Output of a DFT surrogate for known or invented materials:

With ML-r2SCAN+rVV10 with HSE06 band edges, we obtain for Sn$_{Ge}$ in ordered CdSn$_{0.5}$Ge$_{0.5}$As$_2$ (I$\bar{4}$) (at the chemical potential limit most favorable to the defect) (remark: further charges may be stable) a formation energy with Fermi level in mid gap of 0.01 eV.

Calculations on Ba and Si on each other's sites in Ba$_2$Si (Pnma) (charge: 0) with ML-r²SCAN yield an energy to exchange two nearby atoms of 3.48 eV.

With ML-r²SCAN, we obtain for the (0001) facet of Ca$_2$Rh$_3$Si (R$\bar{3}$m) a surface energy of 1.36 J/m2.

With ML-r2SCAN+U, we obtain for AgInV$_2$O$_7$ (P$\bar{1}$) (evaluated at temperature T = 300 K) an isotopically pure lattice thermal conductivity of 1.24 W/(m K).

With ML-r²SCAN, we obtain for BiHfSe (P4/nmm) a shear modulus of 28.4 GPa.

Calculations on Na$_2$Li$_2$MgB$_4$ (P$\bar{3}$m1) with ML-r2SCAN+rVV10 yield a shear modulus of 23.2 GPa.

Calculations on a MnS (100)/Ag$_2$ZnSnS$_4$ (110) junction with ML-r2SCAN+rVV10 with HSE06 band edges yield a valence offset (film less substrate) of 0.34 eV.

With ML-r²SCAN, we obtain for TlCoPaS$_3$ (Cmcm) a shear modulus of 20.0 GPa.